Estimates, from a fitted model

Table. ML-estimated thermal conductivity [W/m·K].
Gd3Mn2V3O14 = 2.38
Yb$_{0.75}$Sc$_{0.25}$P = 3.20
LaGe$_{2}$HO$_{6}$ = 2.41
Li$_{4}$Os$_{3}$S$_{8}$ = 3.25
EuBr$_{3}$ (europium(III) bromide) = 1.14
AuI$_{3}$ (gold triiodide) = 0.71
Hf$_{3}$P$_{4}$Ni$_{3}$ = 6.2
Ca2.88Fe0.09Mn0.03Al2Si0.6Ge2.4O12 = 4.51
CsCuTe = 1.53
Sr$_{2}$CdSb$_{2}$ [Cmc2$_{1}$] = 0.95
Pb$_{0.71}$Sn$_{0.29}$Se = 1.35
NaBr$_{0.4}$I$_{0.6}$ = 1.22
K$_{2}$TeCl$_{4}$I$_{2}$ = 0.53
MgCdGe$_{2}$P$_{4}$ = 9.0
MgGeP$_{2}$ (magnesium germanium phosphide) = 21.5
Dy$_{2}$Ge$_{2}$S$_{7}$ = 1.45
CuCr$_{1.66}$Sn$_{0.34}$S$_{4}$ = 1.80
Ca$_{2.9}$Si$_{3}$Al$_{2}$Fe$_{0.1}$H$_{0.28}$O$_{12}$ = 5.8
Gd$_{2}$ZnO$_{4}$ = 3.53
KEuTi$_{2}$O$_{6}$ [Pm-3m] = 3.74
YCo$_{2}$P$_{2}$ [P4/nmm] = 25.0
Mg$_{2}$Si$_{0.3}$Ge$_{0.7}$ = 3.88
Cu0.88Na0.1In0.9Ga0.1Te2 = 1.82
K$_{2}$Na$_{2}$AsClO$_{7}$ = 1.04
ScAlCuS$_{4}$ = 1.87
Cu$_{3}$NbS$_{3.89}$Se$_{0.11}$ = 3.72
MgGe$_{0.15}$Si$_{0.85}$N$_{2}$Sc$_{0.02}$O$_{0.03}$ = 12.4
LaNiMnO = 4.39
Tb$_{2}$PTe$_{4}$ = 0.90
Ca$_{3}$SnTe [Pm-3m] = 1.28
K$_{2}$Ga$_{2}$S$_{5}$ = 1.56
Tl$_{9}$BiS$_{6}$ = 0.419